{"formula": "Fe4Al2O9", "sg": "Pbcn", "case": "neutral O vacancy, O-rich", "xc": "ML-r²SCAN", "E_form [eV]": 4.05}
{"formula": "intermetallic Sc₂RhRu₃", "sg": "R-3m", "case": "V(Ru)⁰ center, Ru-rich", "xc": "ML-r²SCAN", "E_form [eV]": 1.93}
{"formula": "Lu2Sn2O7", "sg": "P41212", "case": "neutral Sn vacancy, Sn-rich", "xc": "ML-r²SCAN", "E_form [eV]": 9.90}
{"formula": "Ag₂SiTe₃", "sg": "Cc", "case": "V(Ag)⁰ center, Ag-rich", "xc": "ML-r²SCAN", "E_form [eV]": 0.21}
{"formula": "Sr2PbNbO6", "sg": "P21/c", "case": "neutral Nb vacancy, Nb-rich", "xc": "ML-r²SCAN", "E_form [eV]": 10.30}
{"formula": "indium bismuth scandium oxide In₂BiScO₆", "sg": "P2₁/c", "case": "V(Sc)⁰ center, Sc-rich", "xc": "ML-r²SCAN", "E_form [eV]": 11.45}
{"formula": "β-TiBa₂O₄", "case": "V(Ti)⁰ center, Ti-rich", "xc": "ML-r²SCAN", "E_form [eV]": 12.71}
{"formula": "ZnSiN2", "sg": "Pna21", "case": "neutral Zn vacancy, Zn-rich", "xc": "ML-r²SCAN", "E_form [eV]": 5.39}
{"formula": "Cr₃GeB₄", "sg": "Pmmm", "case": "V(Ge)⁰ center, Ge-rich", "xc": "ML-r²SCAN", "E_form [eV]": 0.24}
{"formula": "zinc nickel oxide ZnNi₃O₄", "sg": "P6₃/mmc", "case": "V(Zn)⁰ center, Zn-rich", "xc": "ML-r²SCAN+U", "E_form [eV]": 4.10}
{"formula": "barium yttrium iron oxide BaY₇Fe₆O₂₂", "sg": "Pmmn", "case": "V(Ba)⁰ center, Ba-rich", "xc": "ML-r²SCAN+U", "E_form [eV]": 7.79}
{"formula": "strontium palladium phosphide SrPdP₃", "sg": "Cmcm", "case": "V(Sr)⁰ center, Sr-rich", "xc": "ML-r²SCAN", "E_form [eV]": 3.74}
{"formula": "TeGe₂P₂", "sg": "P4₂mc", "case": "V(P)⁰ center, P-rich", "xc": "ML-r²SCAN", "E_form [eV]": 1.33}
{"formula": "Al₄Sb₃As", "sg": "P-43m", "case": "V(Sb)⁰ center, Sb-rich", "xc": "ML-r²SCAN+rVV10", "E_form [eV]": 3.98}
{"formula": "barium manganese oxide Ba₂MnO₄", "sg": "P2₁/c", "case": "V(O)⁰ center, O-rich", "xc": "ML-r²SCAN", "E_form [eV]": 2.99}
{"formula": "tantalum molybdenum carbide Ta₃Mo₂C", "sg": "P4₁32", "case": "V(Mo)⁰ center, Mo-rich", "xc": "ML-r²SCAN", "E_form [eV]": 3.35}